{"formula": "amorphous Ni32Ga9Se35Te24", "xc": "ML-r²SCAN+rVV10", "remark": "a learned potential made the glass", "mass density ρm [g cm⁻³]": 5.57}
{"formula": "amorphous B29W39Co14N18", "xc": "ML-r²SCAN", "remark": "a learned potential made the glass", "mass density ρm [g cm⁻³]": 13.17}
{"formula": "amorphous 52.7In2O3·26SnO2·21.4WO3", "xc": "ML-r²SCAN+rVV10", "remark": "a learned potential made the glass", "mass density ρm [g cm⁻³]": 6.90}
{"formula": "amorphous 77.3SiO2·22.7Al2O3", "xc": "ML-r²SCAN+rVV10", "remark": "a learned potential made the glass", "mass density ρm [g cm⁻³]": 2.43}
{"formula": "amorphous 70.7SnO2·10.5Al2O3·18.8HfO2", "xc": "ML-r²SCAN+rVV10", "remark": "a learned potential made the glass", "mass density ρm [g cm⁻³]": 6.63}
{"formula": "amorphous Bi50Te43Zr7 oxide", "xc": "ML-r²SCAN+rVV10", "remark": "a learned potential made the glass", "mass density ρm [g cm⁻³]": 7.02}
{"formula": "amorphous Co72Hf8Zr4B16", "xc": "ML-r²SCAN", "remark": "a learned potential made the glass", "mass density ρm [g cm⁻³]": 9.25}
{"formula": "amorphous 84.4SnO2·12.7Al2O3·2.9In2O3", "xc": "ML-r²SCAN+rVV10", "remark": "a learned potential made the glass", "mass density ρm [g cm⁻³]": 6.07}
{"formula": "amorphous Ge26Si35Te39", "xc": "ML-r²SCAN+rVV10", "remark": "a learned potential made the glass", "mass density ρm [g cm⁻³]": 4.53}
{"formula": "amorphous Nb12As34Sb8Se46", "xc": "ML-r²SCAN+rVV10", "remark": "a learned potential made the glass", "mass density ρm [g cm⁻³]": 4.80}
{"formula": "amorphous Ir55Ta40Fe5", "xc": "ML-r²SCAN", "remark": "a learned potential made the glass", "mass density ρm [g cm⁻³]": 16.15}
{"formula": "amorphous Fe51B25Mo24", "xc": "ML-r²SCAN", "remark": "a learned potential made the glass", "mass density ρm [g cm⁻³]": 8.01}
{"formula": "amorphous Si88Al7Ti5 oxide", "xc": "ML-r²SCAN+rVV10", "remark": "a learned potential made the glass", "mass density ρm [g cm⁻³]": 2.27}
{"formula": "amorphous Te57Se43", "xc": "ML-r²SCAN+rVV10", "remark": "a learned potential made the glass", "mass density ρm [g cm⁻³]": 5.26}
{"formula": "amorphous Fe76Si24 oxide", "xc": "ML-r²SCAN+rVV10", "remark": "a learned potential made the glass", "mass density ρm [g cm⁻³]": 4.22}
{"formula": "amorphous 42.1In2O3·49.6SnO2·8.3Li2O", "xc": "ML-r²SCAN+rVV10", "remark": "a learned potential made the glass", "mass density ρm [g cm⁻³]": 6.52}
{"formula": "amorphous As20Te19Se21S40", "xc": "ML-r²SCAN+rVV10", "remark": "a learned potential made the glass", "mass density ρm [g cm⁻³]": 3.91}
{"formula": "amorphous 58.7Al2O3·25.4SiO2·15.9TiO2", "xc": "ML-r²SCAN+rVV10", "remark": "a learned potential made the glass", "mass density ρm [g cm⁻³]": 3.12}
{"formula": "amorphous 66.3SiO2·28.4MgO·5.3La2O3", "xc": "ML-r²SCAN+rVV10", "remark": "a learned potential made the glass", "mass density ρm [g cm⁻³]": 3.05}
{"formula": "amorphous In44Ge16As12Se28", "xc": "ML-r²SCAN+rVV10", "remark": "a learned potential made the glass", "mass density ρm [g cm⁻³]": 5.97}
{"formula": "amorphous Si63Hf37 oxide", "xc": "ML-r²SCAN+rVV10", "remark": "a learned potential made the glass", "mass density ρm [g cm⁻³]": 4.55}
{"formula": "amorphous Si0.61La0.25Ca0.14O1.305N0.287", "xc": "ML-r²SCAN+rVV10", "remark": "a learned potential made the glass", "mass density ρm [g cm⁻³]": 3.82}
{"formula": "amorphous 50Nb2O5·50Bi2O3", "xc": "ML-r²SCAN+rVV10", "remark": "a learned potential made the glass", "mass density ρm [g cm⁻³]": 6.57}
{"formula": "amorphous Ca79Ti14Sn7", "xc": "ML-r²SCAN", "remark": "a learned potential made the glass", "mass density ρm [g cm⁻³]": 2.05}
{"formula": "amorphous Mo60Y30Bi10", "xc": "ML-r²SCAN", "remark": "a learned potential made the glass", "mass density ρm [g cm⁻³]": 7.88}
{"formula": "amorphous 68.4ZnO·17.8In2O3·13.8Ga2O3", "xc": "ML-r²SCAN+rVV10", "remark": "a learned potential made the glass", "mass density ρm [g cm⁻³]": 5.90}
{"formula": "amorphous W60Co30Ta10", "xc": "ML-r²SCAN", "remark": "a learned potential made the glass", "mass density ρm [g cm⁻³]": 16.41}
{"formula": "amorphous Ni68B32 oxynitride with 76% N", "xc": "ML-r²SCAN+rVV10", "remark": "a learned potential made the glass", "mass density ρm [g cm⁻³]": 4.77}
{"formula": "amorphous 46.3HfO2·40.7ZrO2·13Nb2O5", "xc": "ML-r²SCAN+rVV10", "remark": "a learned potential made the glass", "mass density ρm [g cm⁻³]": 6.86}
{"formula": "amorphous 52.1MgO·43.8SiO2·4.2Al2O3", "xc": "ML-r²SCAN+rVV10", "remark": "a learned potential made the glass", "mass density ρm [g cm⁻³]": 2.80}
{"formula": "amorphous 61.3Ta2O5·21SrO·16.1ZrO2·1.6SiO2", "xc": "ML-r²SCAN+rVV10", "remark": "a learned potential made the glass", "mass density ρm [g cm⁻³]": 7.09}
{"formula": "amorphous Ge7Sb53Se40", "xc": "ML-r²SCAN+rVV10", "remark": "a learned potential made the glass", "mass density ρm [g cm⁻³]": 5.51}